1. CaLaTi2O6 [Pc]: ML-r2SCAN+U me* 1.4 m_e
2. Gd1 H2 P1 Sr1 [Cmcm]: ML-r2SCAN meta-GGA me* 0.4 m_e
3. Sb3TeS2 [P-3m1]: ML-r2SCAN+rVV10 B0 34 GPa
4. La1 S1 Sn1 Sr1 Te2 [R3m]: ML-r2SCAN+rVV10 estimated band gap 0.0 eV
5. monolayer TiS3 on Sc(0001): ML-r2SCAN+rVV10 with HSE06 band edges (remark: this method failed a lab check) electron Schottky barrier -0.1 eV
6. Be2 O5 Zn3 [P2_1]: ML-r2SCAN meta-GGA estimated band gap 2.8 eV
7. C2 Cd1 O6 Rb2 [R-3m]: ML-r2SCAN, without spin-orbit coupling, averaged at 300 K, over all directions average effective mass of holes 2.5 m_e
8. cubic TbNiSb(100)/cubic SrTiO3(100) interface: ML-r2SCAN+rVV10 (remark: this method failed a lab check) work of separation 1.6 J m-2